Quick answer: VPO has a room-temperature ML-estimated heat of formation of -1.7 eV/atom.